Estimated by a model fitted to DFT

Formula; Symmetry; Case; Method; Result
diamond cubic Si; Fd-3m; S on Si's site next to interstitial Fe; ML-estimated HSE06; binding energy (positive if they attract) (S_Si(0) + Fe_i(0) → S_Si–Fe_i(0)) 0.96 eV
3C-SiC; -; 1NN complex of substitutional N on the C site with Al at a site normally held by C; ML-HSE06; complex binding energy, Al_C(-1) + N_C(+1) → Al_C–N_C(0) 0.71 eV